## amorphous Ge–Sb–S (10 at.% Ge, 24 at.% Sb and 66 at.% S)
ML-r²SCAN with HSE06's shift results
remark: a learned potential made the glass; this method failed a lab check
predicted Tauc-plot optical bandgap: 2.1 eV

## amorphous Y85Hf15 oxide
ML-r²SCAN with HSE06's shift results
remark: a learned potential made the glass; this method failed a lab check
predicted Tauc-plot optical bandgap: 5.3 eV